Surrogate-model predictions

ZnSe, Zr_Zn + V_Zn complex [0], zinc-blende | ML-predicted r2SCAN | hopping barrier for long-range diffusion 1.59 eV
molybdenite (MoS2) [P63/mmc], single Ta atom replacing Mo in the first coordination shell of the Li_i defect | ML-predicted HSE06 | energy gain upon Ta_Mo(-1) + Li_i(+1) → Ta_Mo–Li_i(0) 0.37 eV
diamond cubic Si, complex of As in place of one Si atom and Y on the Si site | surrogate HSE06 | energy released by the reaction As_Si(+1) + Y_Si(-1) → As_Si–Y_Si(0) 1 eV
InGaZnO4 [P2/m], P on Ga's site next to Zn on O's site, an ordered alloy | ML-HSE06 | binding energy, neutral complex from neutral partners 3.4 eV
β-Ga2O3, 1NN complex of Al substituting for Ga with Na at a site normally held by Ga | surrogate HSE06 | fixed-charge binding energy (q = -2) 0.03 eV
Rh, vacancy-assisted As on Rh sites (with V_Rh), fcc | estimated r2SCAN | migration energy 1.4 eV
wurtzite AlN [P63mc], 1NN complex of one Mn atom in an interstitial position with an empty N lattice site | ML-estimated HSE06 (remark: shallow levels aren't counted) | location of ε(+2/+1) above the valence band edge 2.61 eV
4H-SiC, In interstitial in charge state +1 | surrogate r2SCAN | migration barrier 2.13 eV
Y2O3 [Ia-3], K hopping via vacancies, bixbyite, on Y's site, paired with a vacancy of Y, charge -5 | estimated HSE06 | long-range migration barrier 2.51 eV
germanium, K_Ge substitution next to a nitrogen atom occupying a germanium site | estimated HSE06 | association energy for K_Ge(-1) + N_Ge(-1) → K_Ge–N_Ge(-2) 2.26 eV
carbon (C) [No. 227], substitutional oxygen next to a vanadium interstitial | ML-estimated HSE06 hybrid DFT (remark: shallow levels aren't counted) | transition level above valence band (+2/+1) 0.21 eV
rutile TiO2, nearest-neighbour configuration of substitutional La on the Ti site and a single Mn interstitial | surrogate HSE06 | binding energy of the +1 complex 0.24 eV
Si2N2O, +2 state of C(i), orthorhombic | surrogate HSE06 | migration enthalpy 1.48 eV
rhombohedral LaAlO3, tin at an aluminum site beside calcium substituting for lanthanum | ML-estimated HSE06 | binding energy (positive if they attract) (Ca_La(-1) + Sn_Al(+1) → Ca_La–Sn_Al(0)) 0.22 eV
monoclinic HfO2, interstitial Cu beside Ta substituting for Hf | surrogate HSE06 (remark: shallow levels aren't counted) | energy of the -1/-2 transition above the valence band top 5.43 eV
CuAu-I ordered InGaAs2 [P-4m2], interstitial Cl beside Zr at an In site, an ordered alloy | ML-estimated HSE06 | binding energy at E_F = mid-gap 0.4 eV
bulk 2H-WS2, empty W lattice site with the Cl_S substitutional defect as its nearest neighbour | estimated HSE06 (remark: shallow levels aren't counted) | location of ε(-1/-2) above the valence band edge 0.95 eV
tetragonal SrTiO3, Ga on the Sr site paired with a Ni_Sr substitution | ML-HSE06 (remark: shallow levels aren't counted) | transition level above valence band (0/-1) 3.09 eV
α-Al2O3, Fe on the Al sublattice directly beside Ag substituting for Al | estimated HSE06 (remark: shallow levels aren't counted) | location of ε(+1/0) above the valence band edge 0.99 eV
wurtzite GaN [P63mc], nearest-neighbor pair of interstitial manganese and bromine replacing a nitrogen atom | surrogate HSE06 | binding energy of the pair in charge state +3 -1.06 eV
zinc-blende GaAs, B atom occupying a Ga site next to Be replacing a Ga atom | ML-predicted HSE06 | binding energy at E_F = the conduction band's bottom -0.07 eV
BeO [P63mc], Au interstitial with charge 0, wurtzite | estimated r2SCAN | migration barrier 0.75 eV
bixbyite In2O3 [Ia-3], H interstitial paired with an extra N atom between lattice sites at nearest-neighbour distance | ML-estimated HSE06 | binding energy of the pair in charge state +3 -0.48 eV
cubic BAs [F-43m], Te_As substitution next to an O atom at an interstitial site | ML-estimated HSE06 | binding energy at E_F = the conduction band's bottom 0 eV